compound, space group, system, method, remark, (+1/0) CTL above the VBM [eV]
LaVO4, I41/amd, point defect H_i, ML-r2SCAN with HSE06 band edges, further charges may be stable, 3.45
Sr3ScP3, Pnma, point defect P_i, ML-r2SCAN+rVV10 with HSE06 band edges, further charges may be stable, 0.75
MgMoO4·H2O, P-1, point defect Cu_Mg, ML-r2SCAN with HSE06 band edges, further charges may be stable, 1.29
Sr3InRhO6, R-3c, point defect Sn_In, ML-r2SCAN with HSE06 band edges, further charges may be stable, 2.47
Sr2MgAs2, Cmc21, point defect Fe_Mg, ML-r2SCAN+rVV10 with HSE06 band edges, further charges may be stable, 0.47
Ag4ZrO4, P42/n, point defect O_i, ML-HSE06, further charges may be stable, 0.36
PbO, Pbcm, point defect F_O, ML-HSE06, further charges may be stable, 2.97
C16H6O8Pb2, C2/m, point defect Cl_O, ML-DD-RSH-CAM, further charges may be stable, 2.73
α-PbO2-type MgF2, -, point defect Ta_Mg, ML-r2SCAN with HSE06 band edges, further charges may be stable, 7.41
PdP2O7, P21/c, point defect Cl_O, ML-r2SCAN with HSE06 band edges, further charges may be stable, 1.77
RbC4N5, P21/c, point defect O_N, ML-HSE06, further charges may be stable, 2.62
InVO4, Cmcm, point defect F_O, ML-r2SCAN with HSE06 band edges, further charges may be stable, 3.08